According to ML-r²SCAN, Nb5CoIr15Rh21 (P3m1) has an interband contribution to ε2 at 3 eV of 24.1.